ML estimates

Q: What does ML-r2SCAN+rVV10 give for the Mg–Au antisite pair in InAuMgS2 [P2_1/m] (charge: 0)?
A: The energy to exchange two nearby atoms is 1.51 eV.